Calculated results with some random noise added

According to approximate HSE06, C substituting for N immediately neighbouring S occupying one N site in wurtzite GaN has a binding energy (positive if they attract) (between neutral defects) of 3.02 eV.
According to approximate HSE06, the nearest-neighbour pair of interstitial H and a vacant O site in β-Ga2O3 in C2/m (remark: the atom fills the vacancy) has a binding energy (positive if they attract) (v_O(0) + H_i(+1) → v_O–H_i(+1)) of 0.78 eV.
According to approximate HSE06, the S_N-V_N pair in wurtzite AlN has a binding energy (positive if they attract) (S_N(+1) + v_N(-1) → S_N–v_N(0)) of 1.19 eV.
At the approximate HSE06 level, the F_O-La_Hf pair in HfO2 in Pca21 shows a binding energy of the complex formed via F_O(-1) + La_Hf(-1) → F_O–La_Hf(-2) of 1.04 eV.
At the approximate HSE06 level, Ge substituting for Si next to a C atom at an interstitial site in diamond cubic Si in Fd-3m shows a pair binding energy (Ge_Si(0) + C_i(-1) → Ge_Si–C_i(-1)) of 0.01 eV.
According to approximate HSE06, the first-neighbour pair formed by the Sn_C substitutional defect and a single Sn atom replacing C in diamond (remark: Sn_C–Sn_C(0) may not be converged) has an energy lowering upon pairing, Sn_C(0) + Sn_C(0) → Sn_C–Sn_C(0) of -4.53 eV.
At the approximate HSE06 level, the V_Al-V_O pair in rhombohedral LaAlO3 in R-3c shows a reaction energy gain for v_Al(-3) + v_O(0) → v_Al–v_O(-3) of 0.43 eV.
At the approximate HSE06 level, one F atom in place of a host O atom directly beside a vacancy on the O sublattice in HfZrO4 in Pc (an ordered alloy) shows a charge-conserving binding energy for F_O(+1) + v_O(+1) → F_O–v_O(+2) of -0.2 eV.
According to approximate HSE06, Be at a site normally held by Ga paired with C at a site normally held by As at nearest-neighbour distance in zinc-blende GaAs has a binding energy (positive if they attract) (Fermi level at the valence band's top) of -0.54 eV.
According to approximate HSE06, one Ge atom in place of a host Si atom as a nearest neighbour of an interstitial O atom in α-quartz SiO2 has a neutral binding energy of -0.27 eV.
According to approximate HSE06, O on P's site next to Si on In's site in zinc-blende InP has a binding energy (positive if they attract) (O_P(0) + Si_In(+1) + e⁻ → O_P–Si_In(0)) of 1.14 eV.
At the approximate HSE06 level, a vacancy left by a missing S atom as a nearest neighbour of an interstitial H atom in bulk 2H-MoS2 shows a charge-conserving binding energy for v_S(0) + H_i(+1) → v_S–H_i(+1) of 1.53 eV.